# Surrogate-model predictions for known or invented materials (not calculations)

1. Y2PtSb4 (P-4m2): ML-r2SCAN+rVV10, quasi-harmonic to first order mean linear thermal expansion at 300 K by r2SCAN 11.9 10⁻⁶/K
2. CdHgTeSe (R3m), substitutional Al on the Cd site (Al<sub>Cd</sub>): ML-r2SCAN+rVV10 with HSE06 band edges (remark: further charges may be stable) transition level above valence band (+1/0) 0.35 eV
3. Ca3SnCl8 (I4/mmm): ML-r2SCAN+rVV10 mean electron mass 1.02 m_e
4. bilayer of TaNi<sub>2</sub>TeSe: ML-r2SCAN+rVV10 (remark: this method failed a lab check) work of separation 0.366 J/m²
5. Tc<sub>2</sub>TaAg (211) surface (Fm-3m): ML-DFT (r2SCAN) work function 4.20 eV
6. InGaO3 (P63/mmc), N on O's site: ML-r2SCAN with HSE06 band edges (remark: further charges may be stable) transition level above valence band (+1/0) 1.14 eV
7. Si<sub>3</sub>N<sub>4</sub> (10-10) [P6<sub>3</sub>/m]/GaSb (110) [F-43m] heterostructure: ML-r2SCAN+rVV10 with HSE06 band edges valence offset (film less substrate) -2.02 eV
8. Ag<sub>5</sub>La<sub>6</sub> (Cmmm): ML-DFT (r2SCAN) plasma frequency 2.98 eV
9. Cu (100) [Fm-3m]/CrSBr (001) [Pmmn]: ML-r2SCAN+rVV10 with HSE06 band edges (remark: this method failed a lab check) electron barrier 0.29 eV
10. CrLa<sub>4</sub>Cs<sub>2</sub>As<sub>2</sub>Se<sub>5</sub>O<sub>8</sub> (Pmmn): ML-DFT (r2SCAN) static permittivity 13.6
11. CuMn<sub>4</sub>Li<sub>3</sub>P<sub>4</sub> (P-42m): ML-hybrid DFT (HSE06) predicted band gap 1.22 eV
12. AlInAs<sub>2</sub> (112) [P-4m2] [zincblende (110)]/BaSnO<sub>3</sub> (110) [Pm-3m] heterostructure: ML-r2SCAN+rVV10 with HSE06 band edges valence offset (film less substrate) 3.02 eV